Approximate values from a learned model for possibly hypothetical materials.

| Formula | Space group | Functional | Result |
|---|---|---|---|
| La2PdSn8 | P4/mmm, no. 123 | ML-r2SCAN, quasi-harmonic to first order | direction-averaged linear expansion coefficient αL(300 K) computed with the r2SCAN functional 17 ppm/K |
| BiMg3Al5Te9 | P-6, no. 174 | ML-DFT-r2SCAN | orientation-averaged linear expansion coefficient α(300 K) 7 ppm/K |
| Ti4InSn3Rh4 | P3, no. 143 | ML-r2SCAN, quasi-harmonic to first order | direction-averaged linear expansion coefficient αL(300 K) computed with the r2SCAN functional 9 ppm/K |
| WTe3O12 | P2, no. 3 | ML-DFT-r2SCAN | orientation-averaged linear expansion coefficient α(300 K) 6 ppm/K |
| AlSbO4 | Cmmm | ML-r2SCAN, quasi-harmonic to first order | direction-averaged linear expansion coefficient αL(300 K) computed with the r2SCAN functional 5 ppm/K |
| Co3Cd5Te | P-4m2, no. 115 | ML-r2SCAN+rVV10, quasi-harmonic to first order | direction-averaged linear expansion coefficient αL(300 K) computed with the r2SCAN functional 16 ppm/K |
| Sc4FeGa | P-1, no. 2 | ML-DFT-r2SCAN | orientation-averaged linear expansion coefficient α(300 K) 12 ppm/K |
| KGa2AsS2 | P-4m2, no. 115 | ML-r2SCAN+rVV10 | orientation-averaged linear expansion coefficient α(300 K) 13 ppm/K |
| HoNbGe | R-3, no. 148 | ML-DFT-r2SCAN | orientation-averaged linear expansion coefficient α(300 K) 9 ppm/K |
| Hf2ZrTiI2Br2N4 | Pmma, no. 51 | ML-r2SCAN, quasi-harmonic to first order | direction-averaged linear expansion coefficient αL(300 K) computed with the r2SCAN functional 12 ppm/K |
| Zr3V2Cr2Fe2 | P-3m1 | ML-DFT-r2SCAN | orientation-averaged linear expansion coefficient α(300 K) 9 ppm/K |
| LaMn2O4 | C2/c | ML-DFT-r2SCAN | orientation-averaged linear expansion coefficient α(300 K) 7 ppm/K |
| Ca5Sc4In2O14 | I2_12_12_1, no. 24 | ML-r2SCAN, quasi-harmonic to first order | direction-averaged linear expansion coefficient αL(300 K) computed with the r2SCAN functional 8 ppm/K |
| Tl8Si3GeTe4 | P2_1/c, no. 14 | ML-r2SCAN+rVV10, quasi-harmonic to first order | direction-averaged linear expansion coefficient αL(300 K) computed with the r2SCAN functional 22 ppm/K |
| In3B2As35 | P-43m, no. 215 | ML-DFT-r2SCAN | orientation-averaged linear expansion coefficient α(300 K) 8 ppm/K |
| ZrCuReNF7 | P2_1/c, no. 14 | ML-r2SCAN, quasi-harmonic to first order | direction-averaged linear expansion coefficient αL(300 K) computed with the r2SCAN functional 14 ppm/K |
| Al2Ga4O9 | P-42m | ML-r2SCAN, quasi-harmonic to first order | direction-averaged linear expansion coefficient αL(300 K) computed with the r2SCAN functional 5 ppm/K |
| Cd3Se2S | P3m1, no. 156 | ML-r2SCAN+rVV10 | orientation-averaged linear expansion coefficient α(300 K) 3 ppm/K |
| In3YO6 | Ia-3, no. 206 | ML-DFT-r2SCAN | orientation-averaged linear expansion coefficient α(300 K) 6 ppm/K |
| Hf3Nb2Al3N | P6_3/mcm, no. 193 | ML-r2SCAN, quasi-harmonic to first order | direction-averaged linear expansion coefficient αL(300 K) computed with the r2SCAN functional 7 ppm/K |
| VCo3Pt12 | P4/mmm, no. 123 | ML-DFT-r2SCAN | orientation-averaged linear expansion coefficient α(300 K) 10 ppm/K |
| Dy2Re2Si2PdO15 | P-1 | ML-DFT-r2SCAN | orientation-averaged linear expansion coefficient α(300 K) 5 ppm/K |
| Ti2TcO6 | Imm2, no. 44 | ML-r2SCAN, quasi-harmonic to first order | direction-averaged linear expansion coefficient αL(300 K) computed with the r2SCAN functional 5 ppm/K |
| PdCo3 | Fm-3m | ML-DFT-r2SCAN | orientation-averaged linear expansion coefficient α(300 K) 12 ppm/K |
| Rh2MgAl | I4/mmm, no. 139 | ML-r2SCAN, quasi-harmonic to first order | direction-averaged linear expansion coefficient αL(300 K) computed with the r2SCAN functional 10 ppm/K |
| Th2BeB3C2 | Cmmm, no. 65 | ML-DFT-r2SCAN | orientation-averaged linear expansion coefficient α(300 K) 7 ppm/K |
| ScCoAg2C | P6_3mc, no. 186 | ML-DFT-r2SCAN | orientation-averaged linear expansion coefficient α(300 K) 13 ppm/K |
| Mn2Fe3Rh3 | P-4m2, no. 115 | ML-r2SCAN, quasi-harmonic to first order | direction-averaged linear expansion coefficient αL(300 K) computed with the r2SCAN functional 11 ppm/K |
| Cs3BiO | P3_1, no. 144 | ML-r2SCAN, quasi-harmonic to first order | direction-averaged linear expansion coefficient αL(300 K) computed with the r2SCAN functional 30 ppm/K |
| YSc3C3 | R3c, no. 161 | ML-DFT-r2SCAN | orientation-averaged linear expansion coefficient α(300 K) 8 ppm/K |
| Os11PtSi12 | P3 | ML-r2SCAN, quasi-harmonic to first order | direction-averaged linear expansion coefficient αL(300 K) computed with the r2SCAN functional 4 ppm/K |
| SrY6O9 | Pnma, no. 62 | ML-r2SCAN, quasi-harmonic to first order | direction-averaged linear expansion coefficient αL(300 K) computed with the r2SCAN functional 10 ppm/K |